triclinic Mg2Zn3O8 (P-1) by ML-r²SCAN+U => estimated least direct gap slope with log volume -1.90 eV
Y2Mo2O9 (P21/c) by ML-r2SCAN meta-GGA => distance to the next valence band 0.000 eV
FeMn4Sn (F-43m) by ML-r2SCAN meta-GGA => interband ε2 (0.5 eV) 72
trigonal GeCl3 (P312) by ML-r²SCAN+U+rVV10 and HSE06 => strongest infrared line's intensity 226 km/mol
orthorhombic La4Pt3Au (Pmm2) by ML-r2SCAN meta-GGA => lowest plasma frequency 3.90 eV
rhombohedral SrBi3Na3TiO12 (R3) by ML-r²SCAN+U and HSE06 => elastic constant (C44) 52.4 GPa
Al4GeSi5 (P4/mmm) by ML-r2SCAN meta-GGA => sunlight absorbed by an opaque piece 31.6 %
tetragonal Zr15MoO32 (I-42m) by ML-r2SCAN meta-GGA => magnetic moment 0.037 μB per atom
tetragonal BaPt2InSi (P4/nmm) by ML-r2SCAN meta-GGA => reflectance (dip in reflectance) 38.2 %
orthorhombic CuZn4Ge7 (Fmm2) by ML-r2SCAN meta-GGA => permittivity at 633 nm (ε2) 29.1
monoclinic Ti8GaCoSb2O24 (C2/m) by ML-GW (G₀W₀@r²SCAN) => estimated band gap with spin-orbit coupling 2.70 eV
hexagonal BaIn4Sb (P-6m2) by ML-r2SCAN meta-GGA => reflectance (550 nm) 67.1 %